SnGe2Pd2F16 (P1) | ML-r2SCAN+rVV10 | electron effective mass m*: 13.3 m₀
a-Zr0.95Si0.05Ox | ML-r2SCAN (remark: a learned potential made the glass) | total dielectric constant (electronic + ionic): 23.1
Cs9Ca3SnO4 (cesium calcium tin oxide) (P-43m), vacancy-mediated O self-diffusion, path: the easiest | ML-r2SCAN+rVV10 on a learned potential's paths | diffusion energy barrier: 1.50 eV
La3SiIr2Pt (C2/m) | ML-r2SCAN | shear elastic modulus: 27.7 GPa
MgAu on InAlP2(001) | ML-r2SCAN with HSE06 band edges (remark: this method failed a lab check) | n-type Schottky barrier: 1.13 eV
ThSiS4 (I41/a), (101) surface | an ML model of the study of adsorption in HSE06+D4 (starting from r2SCAN+rVV10's structures) | energy of adsorption of CO from the D4-corrected HSE06 hybrid functional: -0.64 eV
UAlGe2 (uranium aluminum germanide) (P4/mmm) | ML-r2SCAN | heat of formation: -0.34 eV/atom
junction between NaTaO3 and KTaxNb1−xO3 (x = 0.5), coherently strained to (001)-oriented KNbO3 | an ML model of a dielectric-dependent hybrid + SOC (remark: this method failed a lab check) | conduction-band offset (KTa0.5Nb0.5O3 minus NaTaO3): -0.70 eV